Learned estimates of DFT results for possibly hypothetical materials:

When calcium strontium selenide (CaSr4Se5) (C2/m) is calculated with ML-r2SCAN+rVV10, the estimated least direct gap with spin-orbit coupling is 2.88 eV.
We ran ML-r²SCAN on MgBi6TeO13 (P-43n) and found that its estimated least direct gap with spin-orbit coupling is 2.70 eV.
When strontium mercury platinum oxide (SrHgPtO4) (Imma) is calculated with ML-r²SCAN, the estimated least direct gap with spin-orbit coupling is 1.20 eV.
We ran ML-r2SCAN+rVV10 on rubidium potassium thallium chloride (Rb3K2TlCl6) (C2/m) and found that its estimated least direct gap with spin-orbit coupling is 4.32 eV.
When lead magnesium bromide (PbMgBr2) (P2/c) is calculated with ML-HSE06, the estimated least direct gap with spin-orbit coupling is 1.16 eV.
We ran ML-HSE06 on LaIn6Sn4ClO14 (P4/mmm) and found that its estimated least direct gap with spin-orbit coupling is 1.98 eV.
When P3N5 (Cmcm) is calculated with ML-GW (G0W0 from r2SCAN), the estimated least direct gap with spin-orbit coupling is 5.82 eV.
When potassium strontium telluride (K2Sr8Te9) (R-3m) is calculated with ML-HSE06, the estimated least direct gap with spin-orbit coupling is 2.50 eV.
When rubidium antimonide (RbSb3) (Pnma) is calculated with ML-HSE06, the estimated least direct gap with spin-orbit coupling is 1.01 eV.
We ran ML-HSE06 on Ba2InSbO6 (Fm-3m) and found that its estimated least direct gap with spin-orbit coupling is 2.41 eV.
When potassium rubidium bromide (KRb5Br6) (C2/m) is calculated with ML-HSE06, the estimated least direct gap with spin-orbit coupling is 5.36 eV.
We ran ML-HSE06 on zinc silver indium sulfide (Zn2AgInS4) (I-42m) and found that its estimated least direct gap with spin-orbit coupling is 2.18 eV.
When Rb2Hg2Ge2O7 (P-3m1) is calculated with ML-HSE06, the estimated least direct gap with spin-orbit coupling is 3.08 eV.
We ran ML-HSE06 on Sb5O7I (P21/c) and found that its estimated least direct gap with spin-orbit coupling is 3.52 eV.
When FrBa2SnS4I (I4/mcm) is calculated with ML-HSE06, the estimated least direct gap with spin-orbit coupling is 3.28 eV.
When CsHAsO3F (P-1) is calculated with ML-r²SCAN, the estimated least direct gap with spin-orbit coupling is 4.91 eV.
When Cs3Hg2BaF9 (P-3m1) is calculated with ML-HSE06, the estimated least direct gap with spin-orbit coupling is 4.23 eV.
We ran ML-r²SCAN on OsSbP (R3m) and found that its estimated least direct gap with spin-orbit coupling is 0.98 eV.
When K2In2GeSe6 (Cc) is calculated with ML-GW (G0W0 from HSE06), the estimated least direct gap with spin-orbit coupling is 3.15 eV.
We ran ML-r2SCAN+rVV10 on Cs(NH3)2Cl (C2/c) and found that its estimated least direct gap with spin-orbit coupling is 5.04 eV.
We ran ML-r²SCAN on lead zinc fluoride (Pb2ZnF6) (P42/ncm) and found that its estimated least direct gap with spin-orbit coupling is 4.48 eV.
We ran ML-HSE06 on Ca2NbAlBiN5 (Pmn21) and found that its estimated least direct gap with spin-orbit coupling is 2.63 eV.
We ran ML-HSE06 on CoGaTeO6 (P-31c) and found that its estimated least direct gap with spin-orbit coupling is 3.27 eV.
We ran ML-r²SCAN on YSbF8 (P21/m) and found that its estimated least direct gap with spin-orbit coupling is 4.77 eV.